Surrogate-model predictions

We ran ML-HSE06 on the Sn_Zn–V_Zn complex carrying total charge 0 in ZnSe (F-43m) (zinc-blende) and found that its diffusion barrier is 1.77 eV.
When vanadium diffusing interstitially in garnet Y3Al5O12 (q = +5) is calculated with ML-predicted HSE06, the migration barrier is 1.43 eV.